Estimates, from a fitted model

Table. ML-estimated band gap energy [eV].
K$_{2}$Sr$_{3}$Pb$_{3}$O$_{9}$F$_{2}$: 2.51
SI: 2.29
Tb(InTe2)3: 0.70
Zn$_{0.96}$Cd$_{0.04}$AgPS$_{4}$: 2.76
MgSnAs2: 1.11
Ba$_{0.95}$Sr$_{0.05}$O: 4.22
Bi$_{0.46}$Sb$_{1.54}$Se$_{2.62}$S$_{0.38}$: 0.97
Na7LaPb2Se7: 1.77
Pr2Mn2Se0.6S1.4O3: 1.57
BaBP$_{0.3}$Ta$_{0.7}$O$_{5}$: 4.24
Cs$_{2}$NaFeI$_{6}$: 1.78
Sc$_{0.9}$Tb$_{0.1}$VO$_{4}$ (I4$_{1}$/amd, tetragonal): 3.50
La$_{3}$LuTe$_{5.95}$Se$_{0.05}$: 0.54
Ca8Tb3Nb5O25: 4.02
Ba$_{2}$B$_{0.1}$In$_{0.9}$NbO$_{6}$: 3.61
BaNb$_{2}$As$_{2}$O$_{11}$: 3.37